Estimates for ideal, clean interfaces

* PrMg2(100)/YAg(110) stack: ML-predicted r2SCAN+rVV10 separation work 1.89 J/m²
* Pd4Se(001)/CaZnF4(001) stack: ML-predicted r2SCAN+rVV10 (remark: this method failed a lab check: work of separation) separation work 0.67 J/m²